Estimates for ideal, clean interfaces

Pd(111) (Fm-3m) grown on ErAs(100) (Fm-3m) by surrogate r2SCAN+rVV10 -> separation work 2.81 J/m2